{"formula": "glassy Al–Si–P–O (15.4 at.% Al, 14 at.% Si, 5.6 at.% P and 65 at.% O)", "xc": "ML-r2SCAN+rVV10", "remark": "a learned potential made the glass", "volumetric mass density [g/cm³]": 2.48}
{"formula": "amorphous Hf33Ti28Ta25Nb14 oxide", "xc": "ML-r2SCAN+rVV10", "remark": "a learned potential made the glass", "volumetric mass density [g/cm³]": 6.81}
{"formula": "glassy GaAsSe (atomic ratio Ga:As:Se = 28:19:53)", "xc": "ML-r2SCAN+rVV10", "remark": "a learned potential made the glass", "volumetric mass density [g/cm³]": 4.67}
{"formula": "glassy Ge–Ti–Nb–O (26.87 at.% Ge, 5.31 at.% Ti, 1 at.% Nb and 66.83 at.% O)", "xc": "ML-r2SCAN+rVV10", "remark": "a learned potential made the glass", "volumetric mass density [g/cm³]": 3.62}